Surrogate-model predictions.

tetragonal Zr2Pt3CuSi4 (space group P-4m2, #115) by ML-r2SCAN -> bulk over shear modulus 2.74
monoclinic Zr2CuSi2 (space group C2/m, #12) by ML-r2SCAN -> bulk over shear modulus 1.59
Al2AgGeSe3 (space group P21/c) by ML-r2SCAN -> bulk over shear modulus 2.13
C8H8O2CoN2S2 (space group C2/c) by ML-r2SCAN+rVV10 -> bulk over shear modulus 2.33
VN (space group P-6m2) by ML-r2SCAN -> bulk over shear modulus 1.31
monoclinic Li2Ti3Cl8 (space group C2/m, #12) by ML-r2SCAN+U -> bulk over shear modulus 2.20
monoclinic Ca2Fe2Ge2Sn (space group C2/m, #12) by ML-r2SCAN -> bulk over shear modulus 1.61
RaTi2Mn5CuO13 (space group Pm) by ML-r2SCAN+U -> bulk over shear modulus 2.27
tetragonal Au8Zn (space group I4/mmm, #139) by ML-r2SCAN -> bulk over shear modulus 7.68
tetragonal Rh5Be3 (space group I4/mcm, #140) by ML-r2SCAN -> bulk over shear modulus 2.52
orthorhombic RuPtP (space group Pmn21, #31) by ML-r2SCAN -> bulk over shear modulus 2.95
monoclinic TiN3 (space group P21/m, #11) by ML-r2SCAN+rVV10 -> bulk over shear modulus 1.85
orthorhombic Sr2MgAl2Rh2 (space group Immm, #71) by ML-r2SCAN -> bulk over shear modulus 1.97
rhombohedral LiCu6Au12 (space group R32, #155) by ML-r2SCAN -> bulk over shear modulus 5.60
orthorhombic Y14In22Ni14Rh3 (space group Pnnn, #48) by ML-r2SCAN -> bulk over shear modulus 2.04
hexagonal Hf6ZnSn2 (space group P-62m, #189) by ML-r2SCAN -> bulk over shear modulus 1.81
monoclinic Y3Ir2Sr4 (space group C2/m, #12) by ML-r2SCAN -> bulk over shear modulus 1.83
monoclinic TiCo3Sn8Ge3 (space group Pm, #6) by ML-r2SCAN -> bulk over shear modulus 1.89
tetragonal LaRhPtSi2 (space group P4/nmm, #129) by ML-r2SCAN -> bulk over shear modulus 1.96
monoclinic LaZnAl (space group C2/m, #12) by ML-r2SCAN -> bulk over shear modulus 1.47
monoclinic La4SnGe (space group P21/m, #11) by ML-r2SCAN -> bulk over shear modulus 2.15
tetragonal Ti3Ni2RhCu6 (space group P-4m2, #115) by ML-r2SCAN -> bulk over shear modulus 2.94
SrTiVCrO8 (space group P-1) by ML-r2SCAN+U -> bulk over shear modulus 1.78
La8YIn2Rh (space group R3m) by ML-r2SCAN -> bulk over shear modulus 2.40
tetragonal Sr3MgTa2 (space group P4/mmm, #123) by ML-r2SCAN -> bulk over shear modulus 1.69
monoclinic Zn2P5O16 (space group P2/c, #13) by ML-r2SCAN+U -> bulk over shear modulus 1.60
orthorhombic HfAl2B4 (space group Immm, #71) by ML-r2SCAN -> bulk over shear modulus 1.262
orthorhombic calcium metaborate (space group Cccm, #66) by ML-r2SCAN -> bulk over shear modulus 1.67
hexagonal Zr6CuAl2 (space group P-62m, #189) by ML-r2SCAN -> bulk over shear modulus 1.90
Rb4MnF6 (space group R-3c) by ML-r2SCAN+U -> bulk over shear modulus 2.08
In2Mg3Pd2Ga (space group Cm) by ML-r2SCAN -> bulk over shear modulus 2.48
cubic Ga2MnPt (space group Fm-3m, #225) by ML-r2SCAN -> bulk over shear modulus 4.88